Ba3Ta on amorphous HfSiO4 by ML-r2SCAN (remark: a learned potential made the glass) => unrelaxed work of separation 2.58 J/m²
Nb (110) bonded to Mo-terminated A15-type Mo$_{3}$Si (110) by ML-r2SCAN+rVV10 (remark: this method failed a lab check) => work of separation 4.64 J/m²
LaYThSn$_{6}$Ir$_{5}$ (P-6m2, no. 187) by ML-r2SCAN => estimated band gap 0.00 eV
Cs$_{2}$CaY$_{2}$TiF$_{14}$ (R3, no. 146) by ML-r2SCAN => electronic permittivity by r2SCAN 2.14